These calculated values have been blurred a little, so none is exact

approximate HSE06 run on polar orthorhombic HfO2, substitutional N on the O site next to one Ta atom in place of a host Hf atom finished: binding energy (positive if they attract) (N_O(+1) + Ta_Hf(+1) → N_O–Ta_Hf(+2)) = 0.36 eV